A fitted model's guesses for known or invented materials (not simulated directly).

compound	symmetry	functional	volumetric mass density [g/cc]
Ag2MgCO4	P2/c, no. 13	ML-r²SCAN+rVV10	5.74
KTa3O6(TeO3)2	R32	ML-r²SCANh	6.46